* ScN glass (atomic ratio Sc:N = 94:6, mass density 2.383 g cm⁻³): ML-r2SCAN+rVV10 (remark: a learned potential made the glass) formation energy -0.04 eV/atom
* Mg5Ag2Sb4 (P-42m), Te on Sb's site: ML-DD-RSH-CAM (remark: further charges may be stable) transition level above valence band (+1/0) 0.57 eV
* Sn21Al32Mn7 (P-1): ML-r2SCAN predicted band gap 0.00 eV
* ZrSiSe(001) [P4/nmm] covered by InGaSb2(112) [P-4m2] [zincblende (110)]: ML-r2SCAN+rVV10 (remark: this method failed a lab check) work of separation 0.28 J/m²
* bilayer ZrTeS4: ML-r2SCAN+rVV10 (remark: this method failed a lab check) work of separation 0.254 J/m²
* scandium vanadate (ScVO4) (P2/c), (010) surface plane: ML-r2SCAN ionization potential 7.92 eV
* BiSb3Te6 (R-3m), Pb on the Bi site (Pb_Bi): ML-r2SCAN+rVV10 with HSE06 band edges (remark: further charges may be stable) transition level above valence band (0/-1) 0.00 eV
* bismuth in hexagonal close-packed cobalt at 650 K: ML-r2SCAN free energy of segregation to grain boundaries -0.96 eV
* strontium oxide (SrO) (Fm-3m), O vacancy (V_O): ML-DD-RSH-CAM (remark: further charges may be stable) transition level above valence band (+1/0) 4.94 eV
* BaSr3Tb2O6Br2 (Cmm2): ML-HSE06 (remark: 4f levels left out) predicted band gap 4.77 eV
* LaIn2Ag29Au4 (Amm2): ML-r2SCAN predicted band gap 0.00 eV
* Au3Sc (I4/mmm): ML-r2SCAN, quasi-harmonic to first order mean linear thermal expansion at 300 K by r2SCAN 15.4 10⁻⁶/K
* thallium phosphide (TlP) (P2), at 300 K: ML-r2SCAN+rVV10 isotopically pure lattice thermal conductivity 1.93 W/(m K)
* K2Zn2Pb12O12·2H2O (P21/c): ML-r2SCAN formation energy -1.16 eV per atom
* Rb2VTe3 (P4/mmm), (111) surface: ML-r2SCAN+rVV10 ionization potential 3.89 eV
* Ti4O3N (Pm-3m): ML-r2SCAN mean linear thermal expansion at 300 K 8.9 ppm/K